These calculated values have been blurred a little, so none is exact

crystal; symmetry; system; theory; remark; result
Ga₂O₃; C2/m; Cᵢ migration, β-phase, neutral; approximate HSE06; -; migration energy (Em) parallel to [0 1 0] 1.84 eV
alpha-quartz SiO₂; -; P–O defect pair (P_{Si}–Oᵢ); approximate HSE06; -; association energy (positive = bound) for P_{Si}• + Oᵢ′′ ⇌ (P_{Si}-Oᵢ)′ 2.72 eV
Ta; Im3̄m; Al–vacancy pair moving on the Ta sublattice, bcc; approximate r2SCAN; -; Em (3D) 0.78 eV
ordered Hf₀.₅Zr₀.₅O₂; Pc; Mg–N defect pair (Mg_{Hf}–N_{O}), an ordered alloy; approximate HSE06; the host may rearrange around Mg_Hf–N_O(0); association energy (positive = bound) for Mg_{Hf}′′ + N_{O}•• ⇌ (Mg_{Hf}-N_{O})× 1.59 eV
monoclinic ZrO₂; P2₁/c; Ca–Ga defect pair (Ca_{Zr}–Ga_{Zr}); approximate HSE06; "the host may rearrange around Ca_Zr–Ga_Zr(-1); the host may rearrange around Ca_Zr(0)"; association energy (positive = bound) for Ca_{Zr}× + Ga_{Zr}′ ⇌ (Ca_{Zr}-Ga_{Zr})′ 0.98 eV
In₂O₃; Ia3̄; Zn–vacancy pair moving on the In sublattice, bixbyite, -4 charge state; approximate HSE06; The guest and the vacancy have formal charges of one sign, so they may repel, and be kept together only by the definition; Em (3D) 1.77 eV
cubic diamond (C); -; Al–As defect pair (Al_{C}–As_{C}); approximate HSE06; -; association energy (positive = bound) for Al_{C}• + As_{C}• ⇌ (Al_{C}-As_{C})•• 0.26 eV
Ru; P6₃/mmc; Al–vacancy pair moving on the Ru sublattice, hcp; approximate r2SCAN; -; Em (3D) 2.64 eV
GaP; F-43m; C migration by the interstitial mechanism, zinc-blende, charge 0; approximate r2SCAN; -; Em (3D) 0.96 eV
ZnTe; F4̄3m; Al–Cl defect pair (Al_{Zn}–Cl_{Te}); approximate HSE06; "the host may rearrange around Al_Zn–Cl_Te(0); Al_Zn–Cl_Te can rearrange into a lower defect; the host may rearrange around Cl_Te(-1)"; association energy (positive = bound) for Al_{Zn}• + Cl_{Te}′ ⇌ (Al_{Zn}-Cl_{Te})× 0.57 eV
w-AlN; -; B–vacancy defect pair (B_{Al}–V_{N}); approximate HSE06; B_Al–v_N can rearrange into a lower defect; association energy (positive = bound) for B_{Al}× + V_{N}•• ⇌ (B_{Al}-V_{N})•• 1.95 eV
4H-SiC; P6₃mc; B–O defect pair (B_{C}–O_{C}); approximate HSE06; -; association energy (positive = bound) for neutral pair from neutral constituents 2.87 eV